Estimated by a model fitted to DFT

estimated r²SCAN gives diffusion of interstitial Mo in monoclinic zirconia (P2$_1$/c, no. 14) (charge state 0) a migration barrier of 2.71 eV.
surrogate HSE gives vacancy-mediated Sn diffusion on the Si sublattice in 4H-silicon carbide (P6$_3$mc, no. 186) (charge state +2) a migration barrier of 7.04 eV.